Neural-network predictions for materials that may not exist (not first-principles results).

ML-DFT-r2SCAN run on BaSrFeGe2Si [Fmmm] finished: universal anisotropy index A^U = 0.36